Surrogate-model predictions

compound, space group, case, functional, remark, result
bulk 2H-MoS2, -, manganese interstitial beside chlorine at a sulfur site, ML-HSE06, -, charge-conserving binding energy for Cl_S(0) + Mn_i(+1) → Cl_S–Mn_i(+1) 0.4 eV
hafnon (HfSiO4), -, Sc on Hf's site next to a vacancy of Si, ML-predicted HSE06, shallow levels aren't counted, -1/-2 ionization level above the VBM 2.56 eV
Al2O3, C2/m, "Cu in interstitial configuration with charge 0, θ-phase", ML-estimated r2SCAN, -, diffusion barrier 0.09 eV
polar orthorhombic HfO2, -, Y_Hf substitution beside In replacing a Hf atom, ML-HSE06, shallow levels aren't counted, "0/-2 level, VBM-referenced 1.06 eV"
C, Fd-3m, "Bi hopping via vacancies, diamond-cubic, on C's site, paired with a vacancy of C, charge 0", ML-predicted r2SCAN, -, migration barrier 10.77 eV
α-quartz SiO2, P3221, Sc_Si-Si_i pair, surrogate HSE06, shallow levels aren't counted, transition level above valence band (+1/-1) 5.55 eV
zinc-blende GaAs, F-43m, B_Ga substitutional defect adjacent to W on the Ga sublattice, ML-estimated HSE06, -, stabilization energy of the pair in B_Ga(0) + W_Ga(+2) → B_Ga–W_Ga(+2) -0.01 eV
wurtzite GaN, -, 1NN complex of the Li_Ga substitutional defect with one Te atom in place of a host N atom, ML-estimated HSE06, -, "complex binding energy, Li_Ga(+1) + Te_N(+2) → Li_Ga–Te_N(+3) 4.17 eV"
bromellite (BeO), -, copper substituting for beryllium next to a K_i interstitial, ML-HSE06, shallow levels aren't counted, location of ε(+2/+1) above the valence band edge 0.4 eV
fluorite CeO2, -, Ca on Ce's site next to N on O's site, surrogate HSE06, -, neutral-state association energy 2.51 eV
wurtzite ZnO, P63mc, Mn_Zn-Na_Zn pair, estimated HSE06, -, binding energy (positive if they attract) (between neutral defects) 1.64 eV
TiO2, I41/amd, "diffusing Se interstitials in the +6 charge state, anatase", ML-estimated r2SCAN, -, long-range migration barrier 2.35 eV
Cu2O, Pn-3m, "Zn_i carrying total charge +2, cuprite", ML-estimated r2SCAN, -, energy barrier for diffusion (excluding formation) 0.4 eV
CdTe, F-43m, "C interstitial, q = +4, zinc-blende", surrogate r2SCAN, -, hopping barrier for long-range diffusion 1.21 eV
wurtzite AlN, -, nearest-neighbour pair of Ga at a site normally held by N and the Na_i defect, ML-predicted HSE06, shallow levels aren't counted, transition level above valence band (+3/+2) 1 eV
rutile SnO2, P42/mnm, Sb_Sn-Cu_i pair, ML-estimated HSE06, shallow levels aren't counted, transition level above valence band (+3/+2) 1.07 eV
β-Si3N4, -, Te at a site normally held by N immediately neighbouring substitutional Br on the N site, ML-estimated HSE06, shallow levels aren't counted, -1/-3 ionization level above the VBM 5.59 eV
ZrSiO4, I41/amd, substitutional Li on the Si site with substitutional Hf on the Zr site as its nearest neighbour, surrogate HSE06, -, binding energy (positive if they attract) (between neutral defects) 0.32 eV
rock-salt MgO, -, complex of a K_i interstitial and a N interstitial, ML-estimated HSE06, -, "binding energy, neutral complex from neutral partners 4.15 eV"
beta-Ga2O3, C2/m, complex of a F_i interstitial and an O_i interstitial, surrogate HSE06, shallow levels aren't counted, transition level above valence band (+2/+1) 0.2 eV
CaF2, Fm-3m, "Ca-site Nb with an adjacent Ca vacancy with charge -1, fluorite-type", ML-r2SCAN, -, migration barrier 2.57 eV
AlAs, -, "-2 state of interstitial O, zinc-blende", ML-estimated HSE06, -, migration enthalpy 2.03 eV
4H-SiC, -, Ti replacing a C atom paired with W in place of one C atom, ML-predicted HSE06, shallow levels aren't counted, transition level above valence band (+3/+2) 0.18 eV
"Hf0.5Zr0.5O2 in hafnia's polar orthorhombic form, with Hf and Zr in alternate (001) planes", -, nearest-neighbour configuration of substitutional Si on the Hf site and the O_i defect, ML-estimated HSE06, -, E_B (neutral) 0.92 eV